Estimates, from a fitted model

For each compound: ML-estimated energy gap [eV]; ML-estimated room-temperature thermal conductivity [W/(cm K)]
CuSbSO | 1.5 0.0122
SrNiTeF | 1.1 0.0289
Mg2BBrN2 (Pbca) | 4.6 0.0436
In1.65Cu0.35Se2.6 | 1.1 0.0231
Ag2Mo0.07Te0.93I4O14 | 3.0 0.0073
EuTl2S2 | 1.3 0.0104
Sc3AuGeS7 | 2.0 0.0128
RbCd4Ga5Te12 | 1.6 0.0085